Values estimated by a neural network for materials that may not exist.

Calculations on C8F20Cl2N2O3Pt [P-1, No. 2] with ML-r2SCAN with spin–orbit coupling yield a valence-band spin-splitting coefficient α of 0.0000 eV Å.